Surrogate-model predictions

Task: estimate the ML-predicted r2SCAN+rVV10 result for Fm-3m cobalt disilicide (110) covered by I-4 trinickel phosphide (100).
Answer: interfacial work of separation 3.39 J/m²

Q: What does ML-predicted r2SCAN+rVV10 give for Pm-3m HfRu(110) on Cmcm ZrGe2(010)?
A: The interfacial work of separation is 3.81 J/m².

Q: What does ML-predicted r2SCAN+rVV10 give for C2/m Sr2Ru3O10(100) covered by I4_1/amd tin(110)?
A: The interfacial work of separation is 1.68 J/m².

Task: estimate the ML-predicted r2SCAN+rVV10 result for F-43m indium phosphide (100) covered by Fm-3m nickel(111) (remark: this method failed a lab check: work of separation).
Answer: interfacial work of separation 2.59 J/m²